Properties predicted by machine learning for possibly hypothetical materials:

formula  space group  theory  G-modulus [GPa]
SrCa3Au  Cm  ML-DFT (r2SCAN)  9.2
RbCu₂Si₂Ag₃Te₇  Cc  ML-DFT (r2SCAN)  14.1
Mn2PdPt  Cmmm  ML-DFT (PBEsol)  97
Ti29Mo8H4C2N35  Pbam  ML-DFT (r2SCAN)  185
LaCo₃O₆  Cmcm  ML-DFT (r2SCAN)  77
Au₆Ge₃Sb₄S₁₂  R3  ML-DFT (r2SCAN)  10.6
ZnTaCu2  Cmme  ML-DFT (r2SCAN)  57
Li₂Al(HPO₄)(PO₄)  P1̄  ML-DFT (r2SCAN)  61
Co₂CdGeSe₄  I4̄2m  ML-r²SCAN+rVV10  21.6
YCu63  Fm-3m  ML-DFT (r2SCAN)  51
Y₂In₄WN₈  Pnma  ML-DFT (r2SCAN)  54
SnLaY₂S₄  P2/m  ML-r²SCAN+rVV10  33.2